# Predictions of a model fitted to DFT for real and hypothetical materials

crystal; symmetry; system; theory; remark; result
InZnAsTe; R3m; molybdenum incorporated on the arsenic sublattice (Mo(As)), under the most favorable growth conditions for the defect; ML-r2SCAN with HSE06 band edges; further charges may be stable; formation energy ΔEf with the Fermi level at the center of the bandgap 2.9 eV
Li₈HfO₆ (lithium hafnium oxide); R3̄; oxygen self-interstitial (Oᵢ); ML-HSE06; further charges may be stable; E(+/0) - E_VBM 0.8 eV
CaDy2Ni2Hg2Te6Se2; R3; -; ML-DD-r2SCANH with spin-orbit coupling; 4f levels left out; predicted E_gap 0.9 eV
InVO2(SeO3)2; I4/mmm; -; ML-HSE06; -; predicted E_gap 3.5 eV
Ca5Al2As6; Pbam; -; ML-r²SCAN; -; static dielectric constant ε0 16
intermetallic Sc₂Cu₂Ag; P4/mbm; -; ML-r²SCAN; -; B0 96 GPa
amorphous Si51La49 oxynitride with 29% N; -; -; ML-r²SCAN; a learned potential made the glass; predicted energy gap including band tails 3.2 eV
Pb (111) on top of InTaO₄ (010); -; -; ML-r2SCAN+rVV10; this method failed a lab check; work of separation 0.7 J m-2